Approximate values from a learned model for possibly hypothetical materials (not first-principles results):

BiIn(GdO₃)₂ (C2, #5)
functional: ML-HSE06
estimated band gap: 3.5 eV

Cd₁₃Hg₂Te₁₀Se₃S₂ (Pmm2, #25)
functional: ML-r2SCAN
electronic permittivity by r2SCAN: 7.8

Bi₂InO₄F (P4/mmm, #123)
functional: ML-r2SCAN
hole mass: 1.2 m_e

SrYAgTe₂S (P1, #1), Y_Sr
functional: ML-HSE06
remark: further charges may be stable
transition level above valence band (0/-1): 1.6 eV

MgCr₄Se₈ (magnesium chromium selenide) (P3̄, #147)
functional: ML-r2SCAN
shear modulus: 29 GPa

ZrSnS₃ (zirconium tin sulfide) (Pnma, #62), W_Zr
functional: ML-HSE06
remark: further charges may be stable
transition level above valence band (+1/0): 0.6 eV

ZrPd(PO₄)₂ (P1̄, #2)
functional: ML-r2SCAN
electron effective mass: 4 electron masses

BiZrS₃ (bismuth zirconium sulfide) (Pnma, #62)
functional: ML-r2SCAN
plasma frequency: 1.9 eV

amorphous Co72P21Cr7
functional: ML-r2SCAN
remark: a learned potential made the glass; the modulus is about 15% above a fully relaxed glass's
Young's modulus: 164 GPa

SnV₄S₁₂ (tin vanadium sulfide) (P1̄, #2), (010) face
functional: ML-r2SCAN+rVV10
surface energy: 0.2 J/m²

osmium(0001)/orthorhombic perovskite-structured yttrium orthoaluminate (001) stack
functional: ML-r2SCAN+rVV10 with HSE06 band edges
electron barrier: 3.7 eV

amorphous Si68Al32 oxynitride with 24% N
functional: an ML model of a learned potential
density: 2.6 g/cm³

Sr₂HfS₄ (strontium hafnium sulfide) (Pbam, #55)
functional: ML-HSE06
electronic permittivity: 5.3

SrPb₂ZnF₈ (strontium lead zinc fluoride) (Cmmm, #65), at 300 K
functional: ML-r2SCAN
isotopically pure lattice thermal conductivity: 1.2 W/(m K)

CsLuMo₂O₈ (cesium lutetium molybdenum oxide) (P2/c, #13), Tm_Mo
functional: an ML model of the study of a defect (r2SCAN, against HSE06's band edges)
remark: further charges may be stable
defect's formation energy in mid-gap, under the growth that favours it: 4.4 eV

Cu-Ag-Ga compound Cu₃Ag₂Ga₉ (P6̄m2, #187)
functional: ML-r2SCAN
plasma frequency: 6.3 eV

amorphous Hf₀.₆₂Si₀.₃₈O₀.₇₁N₀.₈₆
functional: ML-r2SCAN
remark: a learned potential made the glass
static dielectric constant: 17

monoclinic arsenic triselenide (010) grown on orthorhombic barium titanate (010), lattice match 2
functional: ML-r2SCAN+rVV10 with HSE06 band edges
valence offset (film less substrate): 1.6 eV

magnesium silicon arsenide (I4̄2d, #122)
functional: ML-r2SCAN+rVV10
mean lattice thermal conductivity with one isotope of each element at 300 K by the Boltzmann equation in r2SCAN: 20 W/(m K)

Pr₂Zr₄O₁₁ (praseodymium zirconium oxide) (C2/c, #15)
functional: ML-r2SCAN
hole mass: 5 m_e

Pm-3m Sc3InN(100) on Pm-3m K3OI(110)
functional: ML-r2SCAN+rVV10 with HSE06 band edges
remark: this method failed a lab check
electron barrier: 1.1 eV

KLiSnSe2 (C2/m)
functional: ML-r2SCAN+rVV10
electron effective mass: 0.4 electron masses

cubic sodium magnesium fluoride, v_Na, in the growth that favours it most
functional: ML-r2SCAN with HSE06 band edges
remark: further charges may be stable
formation energy with Fermi level in mid gap: -1.3 eV

Zr-Fe compound Zr₇Fe₃ (Immm, #71), (100) face
functional: ML-PBEsol
work function: 3.4 eV

SrNb₄O₆ (strontium niobium oxide) (P4/mmm, #123)
functional: ML-r2SCAN
phonon-limited resistivity at 300 K: 37 μΩ cm

amorphous Si38Cu31La31 oxynitride with 6% N
functional: ML-r2SCAN+rVV10
remark: a learned potential made the glass
density: 4.8 g/cm³

BaThSe₃ (barium thorium selenide) (Cmcm, #63)
functional: ML-r2SCAN
shear modulus: 22 GPa

junction between In₀.₂₅Ga₀.₇₅As₀.₂₅Sb₀.₇₅ and cadmium selenide (substrate: GaAs(001))
functional: ML-HSE06 + SOC
remark: this method failed a lab check
electron barrier from the first layer into the second: -0.6 eV

MgSc3Ir2 (Im-3m)
functional: ML-r2SCAN+rVV10
formation energy: -0.7 eV per atom

tantalum(110)/Zr-terminated aluminium diboride-structured zirconium diboride (0001) stack
functional: ML-r2SCAN+rVV10
remark: this method failed a lab check
work of separation: 4.5 J/m²

Ta₃In/a-SiO₂
functional: ML-r2SCAN
remark: a learned potential made the glass; this method failed a lab check
effective work function: 4.1 eV

Hg2Ti3O8 (C2/m), Hg migration by the interstitial mechanism, charge: 2, path: the easiest
functional: ML-HSE06 on a learned potential's paths
migration barrier: 0.5 eV